| Compound | Space group | Case | Theory | Remark | Result |
|---|---|---|---|---|---|
| rhombohedral Al4C3(0001)/hexagonal CdS(11-20) heterojunction | - | - | ML-r2SCAN+rVV10 with HSE06 band edges | - | valence band offset (Al4C3 relative to CdS) 1.14 eV |
| Pm-3m BaNbO3(110) on P63mc BeO(10-10) | - | - | ML-r2SCAN+rVV10 with HSE06 band edges | this method failed a lab check | n-SBH 4.56 eV |
| ZrTiO4 | Cmcm | interstitial O | ML-HSE | further charges may be stable | ε(0/+) − E_v 1.41 eV |
| a-Mg0.8In0.2O1.1/GaN | - | - | ML-r2SCAN with hybrid band edges | a learned potential made the glass; this method failed a lab check | conduction band offset (barrier for electrons) -0.30 eV |
| Au3Mg2Ca | Cmcm | neutral vacant magnesium site, Mg-rich growth conditions | ML-r²SCAN | - | E_f 1.58 eV |
| HfRh2Ir | P4/mmm | (110) surface | ML-RPBE | - | E_ads(H) from RPBE -0.69 eV |
| Sr3Mg6Mo2SeO18 | P1 | - | ML-r²SCAN | - | elastic shear modulus 43.4 GPa |
| a-B0.9Ga0.1O1.5/4H-SiC | - | - | ML-r2SCAN with hybrid band edges | a learned potential made the glass; this method failed a lab check | conduction band offset (barrier for electrons) 2.95 eV |
| Pd20Zn3VLa8(131) surface | Cmmm | - | ML-r²SCAN | - | WF 3.45 eV |
| amorphous SiO2/HfO2 gate stack with 75% Tl–25% Ga oxide dipole layer | - | - | ML-r²SCAN | a learned potential made the glass; this method failed a lab check; the HfO2 is largely crystalline | ΔV_T -1.036 V |
| MnC4Se3N3 | P-421m | - | ML-r²SCAN | - | estimated energy band gap 1.06 eV |
| SnAl4O7 | Pmn21 | fluorine substitutional on oxygen | ML-r2SCAN with HSE06 band edges | further charges may be stable | ε(0/+) − E_v 3.78 eV |
| Mo3Pt/a-ZrO2 stack, interfacial oxygen 7 nm⁻² | - | - | ML-r²SCAN | a learned potential made the glass | unrelaxed interfacial separation energy per unit area 2.78 J/m2 |
| Ni9InSi2 | P4/mmm | - | ML-r²SCAN | - | plasma energy 2.39 eV |
| Cd6TlAlMg6Se13 | P21/m | neutral vacant selenium site, Se-rich growth conditions | ML-r²SCAN | - | E_f 2.86 eV |
| Ga7InLa24O48(021) surface | Cm | - | ML-r²SCAN | - | γ_surf 0.94 J/m2 |
| CoSb2O6 | R-3m | - | ML-r2SCAN+U | - | bulk elastic modulus 158 GPa |
| Si1−xGex (x = 0.71875)/Si1−xGex (x = 0.5625) interface on Zn0.875Cd0.125Se(001) | - | - | ML-HSE06 + SOC | this method failed a lab check | conduction band offset (Si0.4375Ge0.5625 relative to Si0.28125Ge0.71875) -0.11 eV |
| a-InGeSe (atomic ratio In:Ge:Se = 23:47:30) | - | - | ML-r²SCAN | a learned potential made the glass | total dielectric constant (electronic + ionic) 26.2 |
| RhBO3 | P63/m | - | ML-r²SCAN | - | isotopically pure average lattice thermal conductivity at 300 K (r2SCAN, BTE) 53 W m-1 K-1 |
| Bi(0001)/δ-MoN-type MoN(10−11) | - | - | ML-r2SCAN+rVV10 | this method failed a lab check | work of separation 1.29 J/m2 |
| AuSnCuI4 | I-4 | - | ML-r²SCAN | - | r2SCAN electronic dielectric constant 6.47 |
| InNiLa3S7 | P63 | nickel vacancy diffusion, ion charge: 2, path: the easiest | ML-HSE06 on a learned potential's paths | - | E_mig 1.00 eV |
| RuFeP2 | Pmc21 | - | ML-r²SCAN | - | bulk elastic modulus 192 GPa |
| Sb(0001)/Sr-terminated orthorhombic perovskite-type SrHfO3(101) | - | - | ML-r2SCAN+rVV10 | this method failed a lab check | work of separation 0.37 J/m2 |
| Ag6HfSc | Amm2 | - | ML-r²SCAN | - | ΔE_f -0.09 eV/atom |
| Sr2HfTe2S2 | I4/mmm | (100) surface, from the bulk band edges | ML-HSE | - | ionization potential 4.94 eV |
| Se3S2 | Cc | - | ML-HSE | - | ε_∞ 4.83 |
| film of LaS on InGaAs2(110) | - | - | ML-r2SCAN with HSE06 band edges | this method failed a lab check | n-SBH -0.05 eV |
| SnGeSe2 | Pmc21 | - | ML-r2SCAN+rVV10 | - | mean linear CTE at 300 K 12.2 ppm/K |
| AlMgCa3NaSi4O14(111) surface | P1 | - | ML-r2SCAN+U | - | γ_surf 1.18 J/m2 |
| amorphous SiO2/HfO2 gate stack with 50% Li–50% Pa oxide dipole layer | - | - | ML-r²SCAN | a learned potential made the glass; this method failed a lab check; the HfO2 is largely crystalline | ΔV_T -0.590 V |